Estimates, from a fitted model

OK so Ba2MnSi3 has an ML-estimated highest optical phonon frequency of 442 cm⁻¹.